Estimated by a model fitted to DFT

* orthorhombic PtSi(011) on top of orthorhombic ZrGe(010): ML-predicted r²SCAN+rVV10 work of separation 2.69 J/m²